# Learned estimates of DFT results for materials that may not exist (not simulated directly)

Sm2MgS4 (Fd-3m); ML-r2SCAN; electron effective mass m* 0.45 m₀
Be₂Si₂SbP₃ (C2); ML-HSE06 with spin-orbit coupling where it matters, over all directions; electron effective mass m* 0.35 m₀
AgCdAlF₆ (P-31c); ML-r2SCAN; electron effective mass m* 0.55 m₀
CaY₂O₄ (Cmcm); ML-r2SCAN; electron effective mass m* 0.75 m₀